At 300 K, EuLi₂Sb₄ has an ML-estimated resistivity ρ of 113 μΩ·cm. At 300 K, Pt₀.₉₅Pd₀.₀₅ has an ML-estimated resistivity ρ of 16.6 μΩ·cm.